Estimates for ideal, clean interfaces

| formula | theory | remark | ideal work of separation [J/m2] |
|---|---|---|---|
| film of TaN (10$\bar{1}$1) [P$\bar{6}$m2] on orthorhombic CoGe$_{2}$ (201) | ML-r2SCAN+rVV10 | - | 3.78 |
| film of orthorhombic Mo$_{2}$C (010) on WC-type ZrTe (10$\bar{1}$1) | ML-r2SCAN+rVV10 | - | 3.67 |
| Fm-3m Cs2SnCl6(111) on R-3m Bi2Se3(0001) | ML-r2SCAN+rVV10 | - | 0.21 |
| P63/m Ti3Se4(10-10) on P21/m Nb2Se3(10-1) | ML-r2SCAN+rVV10 | - | 1.61 |
| Pm-3m HoTl(100) on P63mc InN(11-20) | ML-r2SCAN+rVV10 | this method failed a lab check: work of separation | 3.01 |
| Pnma Ni3B(010) on Pm-3m YAg(110) | ML-r2SCAN+rVV10 | - | 3.93 |
| F-43m LiAlSi(110) on Im-3 IrAs3(110) | ML-r2SCAN+rVV10 | - | 2.08 |
| F-43m CuCl(110) on F-43m ZrCoBi(110) | ML-r2SCAN+rVV10 | - | 1.3 |
| lithium metasilicate-type Li$_{2}$SiO$_{3}$ (100)–Al (001) interface | ML-r2SCAN+rVV10 | this method failed a lab check: a work of adhesion's change between two substrates | 0.47 |
| Ru(0001) on C-ended Ti3AlC(001) (antiperovskite structure) | ML-r2SCAN+rVV10 | this method has passed no lab check, and failed one on pairs that react | 4.51 |
| Ag(111) on Si-ended Ti3SiC2(0001) (312 MAX structure) | ML-r2SCAN+rVV10 | this method has passed no lab check, and failed one on pairs that react | 2.19 |
| P4/mmm FeNi(001) on Imm2 SrSi6N8(110) | ML-r2SCAN+rVV10 | this method failed a lab check: work of separation | 4.04 |
| film of cubic SrO (100) on orthorhombic MgTi$_{2}$O$_{5}$ (110) | ML-r2SCAN+rVV10 | - | 0.99 |
| film of AlB2-type ThNi$_{2}$ (0001) on orthorhombic Ag$_{3}$Sn (100) | ML-r2SCAN+rVV10 | - | 2.51 |
| film of cubic Laves phase PrPt$_{2}$ (110) on tetragonal TlInSe$_{2}$ (110) | ML-r2SCAN+rVV10 | this method failed a lab check: work of separation | 1.58 |
| film of TaN (11$\bar{2}$0) [P$\bar{6}$2m] on cubic Ir (110) | ML-r2SCAN+rVV10 | - | 3.03 |
| P63/mcm Sc5Si3(0001) on P-3m1 BaMg2As2(0001) | ML-r2SCAN+rVV10 | this method failed a lab check: work of separation | 2.3 |
| film of fcc Cu (111) on tetragonal SnF$_{4}$ (001) | ML-r2SCAN+rVV10 | this method failed a lab check: work of separation | 0.51 |
| film of fcc Ag (100) on orthorhombic FeB (001) | ML-r2SCAN+rVV10 | - | 2.28 |
| film of bcc Li (110) on cubic OsSi (110) | ML-r2SCAN+rVV10 | this method failed a lab check: work of separation | 2.66 |
| film of hexagonal WS$_{2}$ (0001) on rhombohedral Bi$_{2}$Se$_{3}$ (0001) | ML-r2SCAN+rVV10 | - | 0.27 |
| P63/mmc Hf2S(10-12) on Im-3m Na(110) | ML-r2SCAN+rVV10 | - | 1.15 |
| P6/mmm YbSi2(11-20) on P21/m Ir4Si5(10-1) | ML-r2SCAN+rVV10 | - | 2.36 |
| Fm-3m Ag(111) on I4/mcm Zr2Ni(211) | ML-r2SCAN+rVV10 | - | 2.75 |